Surrogate-model predictions

P4/mmm CoPt(001)/P63/mmc Ho(10-11) junction by ML-r2SCAN+rVV10 -> work of separation 4.44 J/m²
Fm-3m Pd(110)/I41/amd Sn(100) junction by ML-r2SCAN+rVV10 -> work of separation 3.48 J/m²
Cmcm Fe3Al2Si4(001) on Im-3m Fe(100) by ML-r2SCAN+rVV10 -> work of separation 4.43 J/m²
I4/m Nb21S8(110)/R-3 CaPdF6(01-12) junction by ML-r2SCAN+rVV10 (remark: this method failed a lab check: work of separation) -> work of separation 5.77 J/m²
P63/mmc AuSn(10-11) on Pm-3m YZn(110) by ML-r2SCAN+rVV10 -> work of separation 2.49 J/m²
P42/nmc Nb4O5(201)/I4/mmm Bi2O2Te(112) junction by ML-r2SCAN+rVV10 (remark: this method failed a lab check: work of separation) -> work of separation 1.08 J/m²
Pm-3m Ni3Ge(110) on Fddd TiSi2(111) by ML-r2SCAN+rVV10 -> work of separation 4.14 J/m²
Pbam Bi2Al4O9(010)/Pnma CaSnO3(001) junction by ML-r2SCAN+rVV10 -> work of separation 0.61 J/m²